Estimates, from a fitted model

Columns: ML-estimated atomic volume [Å³ per atom]; ML-estimated highest phonon frequency [meV]; ML-estimated formation enthalpy [eV/atom]
K2InH2F5O = 14.03, 214, -2.41
Cs3Ag2Br5 = 36.7, 17.6, -1.48
Cu2SeO3 = 13.05, 91.3, -0.76
Ba2.97Sr0.03CoNb2O9 = 13.66, 98.2, -2.99
CsPrSe2O8 [Pnna] = 16.41, 116, -1.81
Na10Al6Sn3 = 26.0, 39.6, -0.17
Nb2Te3O14 = 12.41, 115, -1.69
NaLiZnPO4F = 10.90, 144, -2.56